Surrogate-model predictions for known or invented materials.

ML-r2SCAN+rVV10 run on K6Sr9Al6Bi2P12 (space group R3, rhombohedral) finished: ρ_calc = 3.32 g/cm3
ML-DFT-r2SCAN run on Zr3NiRh2 (space group P4/mmm, tetragonal) finished: ρ_calc = 8.70 g/cm3